Every entry in this file is a machine-learned estimate of what the listed functional would return, not a calculated or measured result. Some random noise has been added.

The neutral-pair binding energy (positive when the pair is more stable than its separate neutral parts) for the 1NN complex of a single Re atom replacing Si with Sr on a host lattice site in Si, according to surrogate HSE06, is 2.5 eV.
This section concerns the Pd interstitial attached to a vacancy decorated with three Ga on adjacent substitutional sites in Ge, whose attachment energy (one extra neutral interstitial joining a neutral cluster, positive if bound) in surrogate HSE06 is 3.53 eV.
The value we adopt for the surrogate HSE06 defect-pair binding energy (all species neutral, positive for attraction) of one vanadium atom in an interstitial position and Cr substituting for Si in adjacent positions in the SiGe, ordered as zinc blende (the real alloy is random) lattice is 2.9 eV.
For a single Sc interstitial added to the vacancy-centred Bi2V cluster in Si, the surrogate HSE06 capture energy (drop in energy on adding one neutral interstitial to the neutral cluster) is 2.3 eV.
Entry for Mn at a site normally held by Ge immediately neighbouring Bi substituting for Ge in Ge (Fd-3m) (remark: all defects neutral): surrogate HSE06 defect-defect binding energy = 1.36 eV.
For the Cu interstitial immediately neighbouring substitutional La on the Ge site in Ge (Fd-3m), the binding energy (energy released when two neutral defects form a neutral pair) expected from surrogate HSE06 is 1.9 eV.
The total neutral-cluster binding energy obtained with surrogate HSE06 for a single Sb4V defect in Ge (Fd-3m) is 6.2 eV.
Our surrogate HSE06 estimate of the binding energy (energy released when two neutral defects form a neutral pair) for a defect pair in SiGe with the Hf_Ge substitutional defect next to the Ni_i defect is 0.5 eV.
If you need the binding energy of the added interstitial for the vacancy-dopant cluster As3V in germanium with an interstitial Fe atom attached (remark: all defects neutral), surrogate HSE06 gives about 2.89 eV.
With exchange and correlation described by surrogate HSE06, the binding energy (drop in energy from two distant neutral defects to one neutral pair) for Ta at an interstitial site directly beside the Cl_Ge substitutional defect in Ge (Fd-3m) is 2.5 eV.
The value we adopt for the surrogate HSE06 defect-pair binding energy (all species neutral, positive for attraction) of a single Ag atom replacing Si next to the B interstitial in SiGe, ordered as zinc blende (the real alloy is random) is about 2.7 eV.
Result for a single N interstitial held at the dopant-decorated vacancy B4V in silicon, surrogate HSE06 level, incremental binding energy (separate cluster and interstitial minus the combined complex, all neutral): 2.21 eV.
